compound	symmetry	theory	remark	result
Na$_{3}$PaSn$_{2}$S$_{6}$	C2/m	ML-r2SCAN+rVV10	-	effective mass of electrons 19.6 m_e
La$_{3}$Ti$_{2}$Fe$_{3}$Cu$_{3}$SnO$_{18}$	Pm	ML-r2SCAN+U	-	effective mass of electrons 5.6 m_e
LiMgAlTeO$_{6}$	R3	ML-r2SCAN	-	predicted band gap 3.82 eV
P63/mmc AuSn(10-11) on Cmc21 ZrGeTe4(010)	-	ML-r2SCAN+rVV10	this method failed a lab check	ideal work of separation 0.56 J m⁻²